According to ML-r2SCAN+rVV10 with HSE06 band edges, a thallium(0001) coating on tantalum(V) nitride (011) has an n-type barrier height of 0.00 eV.

At the ML-r2SCAN+rVV10 with HSE06 band edges level, a ruthenium aluminide (110) coating on β-gallia-structured gallium oxide (010) shows an n-type barrier height of 0.81 eV.

According to ML-r2SCAN+rVV10 with HSE06 band edges, a tin(100) coating on calcium fluoride (110) has an n-type barrier height of 4.35 eV.

At the ML-r2SCAN+rVV10 with HSE06 band edges level, an iron(110) coating on calcium oxide (110) shows an n-type barrier height of 1.79 eV.